SnHfLu2S3O3 (space group R3, #146), neutral S vacancy, S-rich conditions by ML-r2SCAN+rVV10 -> formation enthalpy 4.29 eV
Al12Ba6AsP (space group P3, #143), neutral Ba vacancy, Ba-rich conditions by ML-r2SCAN -> formation enthalpy 2.56 eV
Sr3GeO (space group Pm-3m), neutral O vacancy, O-rich by ML-r2SCAN+rVV10 -> formation enthalpy 7.22 eV
Pt2Sc3Si9 (space group Immm, #71), neutral Sc vacancy, Sc-rich conditions by ML-r2SCAN -> formation enthalpy 2.93 eV
Mn23Ni6 (space group Fm-3m), neutral Mn vacancy, Mn-rich by ML-r2SCAN -> formation enthalpy 0.94 eV
Hf2Fe2Sr2N (space group C2/m, #12), neutral N vacancy, N-rich conditions by ML-r2SCAN -> formation enthalpy 3.75 eV
CuMoO4 (space group P2/c), neutral Cu vacancy, Cu-rich by ML-r2SCAN -> formation enthalpy 3.36 eV
Mg3K4O5 (space group C2/c, #15), neutral O vacancy, O-rich conditions by ML-r2SCAN -> formation enthalpy 5.91 eV
Mg7Cu2S8 (space group P-3m1, #164), neutral S vacancy, S-rich conditions by ML-r2SCAN+rVV10 -> formation enthalpy 3.94 eV
AuPdLa2 (space group P21/m, #11), neutral Au vacancy, Au-rich conditions by ML-r2SCAN -> formation enthalpy 2.07 eV
SnSr3O (space group Pm-3m, #221), neutral O vacancy, O-rich conditions by ML-r2SCAN -> formation enthalpy 7.05 eV
Cs2Sc2HfSe6 (space group C2/m), neutral Se vacancy, Se-rich by ML-r2SCAN+rVV10 -> formation enthalpy 4.29 eV